# Approximate values from a learned model for possibly hypothetical materials (not first-principles results)

compound & space group & method & remark & result \\
\hline
amorphous Te76K24 oxynitride with 18% N & - & ML-r2SCAN+rVV10 & a learned potential made the glass & mass per unit volume 4.9 g/cm3 \\
rhombohedral Zr₄Sn₂Pb₂Se₉S₃ & R-3 & ML-hybrid DFT (HSE06) & - & high-frequency dielectric constant 11 \\